These calculated values have been blurred a little, so none is exact.

The predicted binding energy (positive if they attract) (between neutral defects) for a complex of a Ca atom occupying a Ga lattice site and F in an interstitial position in wurtzite gallium nitride (P63mc) (remark: Ca_Ga–F_i(0) can rearrange into a lower defect; Ca_Ga–F_i can rearrange into a lower defect; F_i can rearrange into a lower defect), using approximate HSE, is about 1.16 eV.
If approximate HSE is used for a complex of a Ge atom occupying a Si lattice site and a Mg atom occupying a Si lattice site in 4H-silicon carbide, the resulting binding energy (positive if they attract) (between neutral defects) is -0.18 eV.
Note that the approximate r2SCAN+rVV10 work of separation for MgPd (111) [Pm-3m] with a LaNi2 (111) [Fd-3m] overlayer is about 2.0 J/m².
Approximate r²SCAN | Cu migration by the vacancy mechanism in Al (Fm-3m, fcc, on Al's site, paired with a vacancy of Al) | solute-vacancy binding energy (positive if they attract) | about 0.03 eV
